Machine-learning estimates for materials that may not exist.

Within ML-DFT (r2SCAN), ordered Ba0.2Sr0.8TiO3 (space group P4/mmm) is found to have an effective mass of holes of 2.02 m_e.

Within ML-DD-RSH-CAM, the point defect Cl_i in cesium tetrachlorozincate (Cs2ZnCl4) (space group I4/mmm) (remark: further charges may be stable) is found to have a (0/+1) defect level above the top of the valence band of 2.58 eV.

Within ML-r2SCAN+rVV10, 1L-WSi2N4 on a niobium disulfide electrode is found to have a Wad (unrelaxed) of 0.33 J m-2.

Gd on Mg's site in Mg2SiSe4 (space group Pnma) was studied in ML-hybrid DFT (HSE06) (remark: further charges may be stable; 4f levels left out), where its (0/+1) defect level above the top of the valence band equals 2.67 eV.